Estimates for ideal, clean interfaces

According to surrogate r²SCAN+rVV10, Co2MnSi (211) on top of Pd3Sn (111) has a work of separation W_sep of 3.4 J m-2. According to surrogate r²SCAN+rVV10, P21/m HfS3(001) on Fm-3m Rb2SnCl6(110) has a work of separation W_sep of 0.2 J m-2. At the surrogate r²SCAN+rVV10 level, hexagonal La (0001) on top of GaF3 (0001) (remark: this method failed a lab check: work of separation) shows a work of separation W_sep of 3.3 J m-2. At the surrogate r²SCAN+rVV10 level, P63/mmc Ho(10-10) on P63mc MoN(10-10) shows a work of separation W_sep of 3.9 J m-2. According to surrogate r²SCAN+rVV10, Pd3Sn (100) on top of ZnAs (010) (remark: this method failed a lab check: work of separation) has a work of separation W_sep of 2.5 J m-2. At the surrogate r²SCAN+rVV10 level, I4/mcm Fe2B(211) on Pm-3m TiRe(100) shows a work of separation W_sep of 4.8 J m-2. According to surrogate r²SCAN+rVV10, TiB (210) covered by Pt3Sn (111) (remark: this method has passed no lab check, and failed one on pairs that react) has a work of separation W_sep of 4 J m-2. According to surrogate r²SCAN+rVV10, NbP (001) on top of Ca4Sb2O (001) (remark: this method failed a lab check: work of separation) has a work of separation W_sep of 1.9 J m-2. According to surrogate r²SCAN+rVV10, NaF (100) on top of AlTaO4 (010) has a work of separation W_sep of 1.1 J m-2. According to surrogate r²SCAN+rVV10, PaN (111) on top of TaRu (101) has a work of separation W_sep of 4.1 J m-2. According to surrogate r²SCAN+rVV10, P4/mmm MnPt(001) on P4/mmm BaNb4O6(001) has a work of separation W_sep of 2.5 J m-2. According to surrogate r²SCAN+rVV10, InTaO4 (010) covered by Sr (001) (remark: this method failed a lab check: a work of adhesion's change between two substrates) has a work of separation W_sep of 2.2 J m-2.